Surrogate-model predictions

Compound, Case, Method, Remark, Result
monoclinic hafnium oxide, interstitial Na atom next to substitutional C on the O site, ML-estimated HSE06 hybrid DFT, shallow levels aren't counted, (5+/7+) charge transition level above the VBM 1.81 eV
4H-silicon carbide, C interstitial next to substitutional Bi on the C site, ML-estimated HSE06 hybrid DFT, -, binding energy E_b (isolated defects minus complex) for neutral defects 1.44 eV